compound, method, result
Y₂SiO₅(201̄) covered by Cs₂PtC₂(101̄0), ML-r2SCAN+rVV10 with HSE06 band edges, conduction band step from Y₂SiO₅ to Cs₂PtC₂ -1.34 eV
MgO(100) covered by TiS₃(001), ML-r2SCAN+rVV10 with HSE06 band edges, conduction band step from MgO to TiS₃ -4.99 eV
Pmc21 InGaN2(100) [wurtzite (11-20)] on P42/mnm TiO2(100), ML-r2SCAN+rVV10 with HSE06 band edges, conduction band step from TiO₂ to InGaN₂ -0.53 eV
Pnma Ca2Ge(011) on P21/m ZrSe3(001), ML-r2SCAN+rVV10 with HSE06 band edges, conduction band step from ZrSe₃ to Ca₂Ge 0.34 eV
Pmn21 Cu2MgSiS4(110) on R-3m Sr3V2O8(0001), ML-r2SCAN+rVV10 with HSE06 band edges, conduction band step from Sr₃V₂O₈ to Cu₂MgSiS₄ -0.05 eV
"KLaO₂(101̄4) covered by KCl(110), fit 3", ML-r2SCAN+rVV10 with HSE06 band edges, conduction band step from KLaO₂ to KCl -0.49 eV
trigonal La₂O₃(0001) covered by BiF₃(101), ML-r2SCAN+rVV10 with HSE06 band edges, conduction band step from La₂O₃ to BiF₃ -1.39 eV
TiO₂(101) [P4₂/mnm] covered by MnTe(0001), ML-r2SCAN+rVV10 with HSE06 band edges, conduction band step from TiO₂ to MnTe 0.06 eV
NbFeSb(110) covered by GeSe(001), ML-r2SCAN+rVV10 with HSE06 band edges, conduction band step from NbFeSb to GeSe 0.08 eV
In₄Sn₃O₁₂(011̄) covered by MgBr₂(0001), ML-r2SCAN+rVV10 with HSE06 band edges, conduction band step from In₄Sn₃O₁₂ to MgBr₂ 2.62 eV
AlAs(100) covered by BaMg₂Sb₂(0001), ML-r2SCAN+rVV10 with HSE06 band edges, conduction band step from AlAs to BaMg₂Sb₂ -0.52 eV
CdF₂(110) covered by Ge₂ON₂(100), ML-r2SCAN+rVV10 with HSE06 band edges, conduction band step from CdF₂ to Ge₂ON₂ 1.26 eV
Ga₂AsP(100) [zincblende (110)] covered by GaSb(110), ML-r2SCAN+rVV10 with HSE06 band edges, conduction band step from Ga₂AsP to GaSb -0.54 eV
Fd-3m ZnAl2S4(111) on P63/mmc MoS2(0001), ML-r2SCAN+rVV10 with HSE06 band edges, conduction band step from MoS₂ to ZnAl₂S₄ 2.27 eV
Ge₂As₂Te₅(0001) covered by HgCdTe₂(100) [zincblende (110)], ML-r2SCAN+rVV10 with HSE06 band edges, conduction band step from Ge₂As₂Te₅ to HgCdTe₂ -0.28 eV
Cu₂O(111) covered by tetragonal ZrO₂(001), ML-r2SCAN+rVV10 with HSE06 band edges, conduction band step from Cu₂O to ZrO₂ 0.61 eV